Predictions of a model fitted to DFT for real and hypothetical materials (not simulated directly).

formula & theory & remark & threshold-voltage change (ΔV$_{TH}$) [V] \\
\hline
amorphous SiO2/HfO2 with an oxide layer of 75% Lu and 25% W & ML-r²SCAN & a learned potential made the glass; this method failed a lab check; the HfO2 is largely crystalline & -0.12 \\
SiO$_2$/HfO$_2$ (amorphous, dipole layer: U oxide) & ML-r²SCAN & a learned potential made the glass; this method failed a lab check; the HfO2 is largely crystalline & -0.26 \\